Learned estimates of DFT results (not first-principles results)

ML-HSE06 run on Li3C2I (Cm) finished: double refraction = 0.124
ML-r²SCAN run on CaAg4As2 (P42/mnm) finished: elastic modulus c44 = 29.7 GPa
ML-r²SCAN run on La6Ag5In (Immm) finished: wavelength of the reflectance dip = 560 nm
ML-r²SCAN run on Zr6Zn3CuAgIr2Pt2 (P1) finished: imaginary part of the interband dielectric function at 5 eV = 10.8
ML-r²SCAN run on Ca2Zr2NbO8 (P-4m2) finished: ρλ figure of merit along the worst transport axis = 422 ×10⁻¹⁶ Ω m²
ML-r²SCAN run on Ba2SeAu4Ga3 (P-4m2) finished: absorption cross section per particle volume (C_abs/V) for a small sphere immersed in water, 700 to 1350 nm = 5.75 μm²/μm³
ML-r²SCAN run on Ta6CrMn (Cmmm) finished: plasma frequency along the direction where it is lowest = 4.13 eV
ML-r²SCAN run on Rb4Li8Hf3O12 (Cm), for T = 300 K finished: thermal diffusivity α (lattice only) = 0.88 mm²/s